Properties predicted by machine learning for known or invented materials (not calculations)

Calculations on the KTaO3 (110)/Bi (0001) interface with ML-r2SCAN+rVV10 with HSE06 band edges yield an electron Schottky barrier of -0.24 eV.
Calculations on the BaO (110)/Ni (111) interface with ML-r2SCAN+rVV10 with HSE06 band edges yield an electron Schottky barrier of 0.81 eV.
Calculations on CaHf(BO3)2 [R-3, #148] with ML-r2SCAN0 yield an estimated electronic band gap of 7.71 eV.
With ML-r2SCAN+rVV10, we obtain for the TaB (101)/Tl (0001) interface (remark: this method failed a lab check) a reversible work per unit area to separate the interface into two free surfaces of 1.71 J/m².
Calculations on potassium metazirconate (K2ZrO3) [C2/c, #15] with ML-HSE06 hybrid DFT yield an estimated electronic band gap of 5.39 eV.
With ML-HSE06 + spin-orbit coupling, we obtain for an InAlSb (In fraction 0.0625)/InGaAs (In fraction 0.3125) heterostructure (substrate: In0.375Al0.625As(001)) (remark: this method failed a lab check) a CBM of In0.3125Ga0.6875As relative to In0.0625Al0.9375Sb of -0.67 eV.
Calculations on the MoO3 (100)/Mo (110) interface with ML-r2SCAN+rVV10 (remark: this method failed a lab check) yield a reversible work per unit area to separate the interface into two free surfaces of 2.56 J/m².
With ML-r2SCAN+rVV10 with HSE06 band edges, we obtain for Ru(0001) on Ta3N5(011) (pseudobrookite structure) an electron Schottky barrier of 0.35 eV.
With ML-r2SCAN+rVV10 with HSE06 band edges, we obtain for the Sr-terminated SrHfO3 (101)/Zr (0001) interface an electron Schottky barrier of 1.34 eV.
With ML-r2SCAN meta-GGA, we obtain for the (10-10) surface of TiV2O3 [P-3m1] a vacuum work function of 3.62 eV.
With ML-r2SCAN on a learned potential's paths, we obtain for Ge_{i} migration in Sr3Ge5 [Cmcm, #63] (path: the easiest) a migration barrier of 0.52 eV.
With ML-r2SCAN meta-GGA, we obtain for K4MoO4(NO3)2 [P2_1/c, #14] an effective mass of electrons of 19.8 m_0.